# Surrogate-model predictions for possibly hypothetical materials

- MgCN2 (magnesium cyanamide) (I-42d, no. 122), N self-interstitial: ML-r2SCAN with HSE06 band edges (remark: further charges may be stable) trap depth E_c − E_t (0/+1) 4.03 eV
- Na(110)/HfC(110) (rock salt type): ML-r2SCAN+rVV10 interlayer distance at the interface 2.11 angstrom